Estimated by a model fitted to DFT

According to estimated r2SCAN+rVV10, the scheelite-structured PbWO$_4$(001)–AgMg(110) interface (remark: this method failed a lab check: a work of adhesion's change between two substrates) has a work of interfacial separation per unit area of 0.9 J m⁻². According to estimated r2SCAN+rVV10, P63/mmc Tb(10-11) on Fm-3m Rb2O(111) (remark: this method failed a lab check: work of separation) has an interface separation energy of 0.9 J m⁻². According to estimated r2SCAN+rVV10, a SrSi$_6$N$_8$(110)/ZnSe$_2$(110) junction has an interface separation energy of 1.7 J m⁻². At the estimated r2SCAN+rVV10 level, a RbCl(100)/CrN(100) junction shows an interface separation energy of 0.5 J m⁻². According to estimated r2SCAN+rVV10, a RhF$_3$(01$\bar{1}$2)/TiS$_3$(001) junction has an interface separation energy of 0.5 J m⁻². At the estimated r2SCAN+rVV10 level, a Ni(100)/Nb$_6$C$_5$(11$\bar{1}$) junction shows an interface separation energy of 3.6 J m⁻². According to estimated r2SCAN+rVV10, a TaC(100)/V$_3$Sb(110) junction has an interface separation energy of 4.1 J m⁻². According to estimated r2SCAN+rVV10, a TiN(100)/SnSe(111) [Cmcm] junction (remark: this method failed a lab check: work of separation) has an interface separation energy of 0.9 J m⁻².